# ML estimates for materials that may not exist (not simulated directly)

[ML-r2SCAN+rVV10] Im-3m Li(110) on F-43m VFeSb(110) (remark: this method failed a lab check): work of separation = 2.0 J/m²
[ML-r²SCAN] YRhNiZn (space group F4̄3m): phonon-limited resistivity at 300 K = 16 μΩ cm
[ML-r2SCAN+rVV10] single-layer HfSe₂/Au (100): unrelaxed work of separation = 0.7 J/m²
[ML-r²SCAN] Cu2SnO3 (space group Imm2), O and Cu on each other's sites, charge: 0: energy to exchange two nearby atoms = 2.2 eV
[ML-r²SCAN] Fe8Mo3Ir4W (space group Pmn21): shear modulus = 96 GPa
[ML-r2SCAN+rVV10] rhombohedral GeTe (112̄0)/rhombohedral NdAlO₃ (0001) junction, fit 4 (remark: this method failed a lab check): work of separation = 0.6 J/m²
[ML-r²SCAN] La₃Rh₂CoSn₃ (space group Pmmn): formation energy = -0.8 eV per atom
[ML-GGA-PBEsol] Ti3B4N (space group R-3m): bulk modulus = 274 GPa
[ML-r²SCAN] C₁₄H₁₈BrNO₃ (space group P1̄), neutral hydrogen vacancy (V_H), in the hydrogen-rich limit: formation energy = 1.7 eV
[ML-r2SCAN+rVV10] ordered SnI₁.₅Br₀.₅ (space group P6̄): electron effective mass = 0.5 electron masses
[ML-r²SCAN] HfIrGa (space group I222): shear modulus = 69 GPa
[ML-r2SCAN+D3] amorphous Se-As (8 at.% As, balance Se) (remark: a learned potential made the glass): formation energy = 0.1 eV/atom
[ML-r²SCAN] ErSb₆Bi₂ (space group P4/mmm): plasma frequency = 5.4 eV
[ML-r2SCAN+rVV10 with HSE06 band edges] tetragonal BaS₃ (100)/rhombohedral NaErS₂ (0001) heterointerface (remark: 4f levels left out): valence offset (film less substrate) = -0.8 eV
[ML-r²SCAN] ZrV2Ga8 (space group C2/m): plasma frequency = 2.4 eV
[ML-HSE06 with spin–orbit coupling] InGaAs (In fraction 0.375)/AlAs heterojunction, pseudomorphic on In₀.₆₂₅Al₀.₃₇₅P(001) (remark: this method failed a lab check): electron barrier from the first layer into the second = 0.5 eV
[ML-r²SCAN] Ca(SeH)F (space group Amm2): hole mass = 0.7 m_e
[ML-r2SCAN+rVV10] P-4m2 InGaP2(001) [zincblende (100)] on P-3m1 BaMg2P2(0001), fit 2 (remark: this method failed a lab check): work of separation = 1.2 J/m²
[ML-HSE06 with spin–orbit coupling] In0.25Ga0.75As0.8125Sb0.1875/In0.875Al0.125As on InP(110) (remark: this method failed a lab check): hole barrier from the first layer into the second = 0.1 eV
[ML-r2SCAN with HSE06 band edges] GaN (0001̄)/MoNi₃ interface (remark: this method failed a lab check): electron barrier = 1.4 eV
[ML-HSE] Li₂TaNbO₆ (space group R3), tungsten substitutional on tantalum (W_Ta) (remark: further charges may be stable): transition level above valence band (+1/0) = 4.2 eV
[ML-r²SCAN] HgPdRh₂O₆(010) surface (space group P1̄): surface energy = 0.9 J/m²
[ML-r²SCAN] TaNiAsO₆ (space group P1̄), temperature: 300 K: isotopically pure lattice thermal conductivity = 9 W/(m K)
[ML-r2SCAN+rVV10 with HSE06 band edges] tetragonal Pt₃Ge (101)/cubic Mg₃NF₃ (100) Schottky contact (remark: this method failed a lab check): electron barrier = 3.0 eV
[ML-r²SCAN] amorphous SiO₂/HfO₂ with a mixed-oxide dipole layer (75% Eu, 25% U) (remark: a learned potential made the glass; this method failed a lab check; the HfO2 is largely crystalline): threshold shift = -0.30 V
[ML-r2SCAN+rVV10 with HSE06 band edges] monolayer BiOCl on HfTe2 (remark: this method failed a lab check): electron barrier = 0.2 eV
[ML-r²SCAN] Y2Ni4CuAs3 (space group P21/m), (011) surface: work function = 3.5 eV
[ML-HSE] CdTi₄O₉ (space group Pmmn), niobium substitutional on titanium (Nb_Ti) (remark: further charges may be stable): transition level above valence band (+1/0) = 3.8 eV
[ML-r²SCAN] YTa₅In₄(001) surface (space group C2/m): work function = 3.6 eV
[an ML model of a dielectric-dependent hybrid with spin–orbit coupling] Ca0.5Pb0.5SnO3/BaTiO3 on CaZrO3(001) (remark: this method failed a lab check): hole barrier from the first layer into the second = 0.4 eV
[ML-r²SCAN] Tb₃CsSnS₇(101̄0) surface (space group P6₃) (remark: 4f levels left out): ionization energy = 5.2 eV
[ML-r2SCAN+rVV10] hexagonal Sr (0001)/TaAl₃ (112) [I4/mmm] junction (remark: this method failed a lab check): work of separation = 1.7 J/m²